Learned estimates of DFT results for possibly hypothetical materials

With ML-r2SCAN meta-GGA, we obtain for lanthanum yttriate (space group C2) a specific heat at constant volume at 298 K of 0.381 J/(g K).
Calculations on Gd5As2O10I (space group C2/m) with ML-r2SCAN meta-GGA yield a specific heat at constant volume at 298 K of 0.297 J/(g K).
With ML-r2SCAN meta-GGA, we obtain for diboron trioxide (space group P-4) a specific heat at constant volume at 298 K of 0.834 J/(g K).
With ML-r2SCAN meta-GGA, we obtain for Ti5Mn4 (space group I4/mmm) a specific heat at constant volume at 298 K of 0.447 J/(g K).
With ML-r2SCAN+U, we obtain for Ca3YTi4O12 (space group Pm) a specific heat at constant volume at 298 K of 0.660 J/(g K).
Calculations on Mg4Zn4TeS7 (space group Pnma) with ML-r2SCAN meta-GGA yield a specific heat at constant volume at 298 K of 0.502 J/(g K).
Calculations on ZrTi7N8 (space group Fm-3m) with ML-r2SCAN meta-GGA yield a specific heat at constant volume at 298 K of 0.556 J/(g K).
Calculations on BaTeF (space group C2/m) with ML-r2SCAN meta-GGA yield a specific heat at constant volume at 298 K of 0.255 J/(g K).
With ML-r2SCAN meta-GGA, we obtain for LaPdCrO6 (space group P-31c) a specific heat at constant volume at 298 K of 0.433 J/(g K).
With ML-r2SCAN meta-GGA, we obtain for Gd3La13O24 (space group C2) a specific heat at constant volume at 298 K of 0.321 J/(g K).
Calculations on La2YTe4 (space group I-42d) with ML-r2SCAN+rVV10 yield a specific heat at constant volume at 298 K of 0.195 J/(g K).
Calculations on Ca2AgSbS4 (space group Fmm2) with ML-r2SCAN meta-GGA yield a specific heat at constant volume at 298 K of 0.429 J/(g K).
With ML-r2SCAN+rVV10, we obtain for Ga2SiTe (space group I-42d) a specific heat at constant volume at 298 K of 0.309 J/(g K).
With ML-r2SCAN meta-GGA, we obtain for Na4CuAlAs2 (space group C2/m) a specific heat at constant volume at 298 K of 0.565 J/(g K).
With ML-r2SCAN+rVV10, we obtain for neodymium diselenide (space group P2_1/c) a specific heat at constant volume at 298 K of 0.238 J/(g K).
With ML-r2SCAN meta-GGA, we obtain for ScRhGe2 (space group Pnma) a specific heat at constant volume at 298 K of 0.319 J/(g K).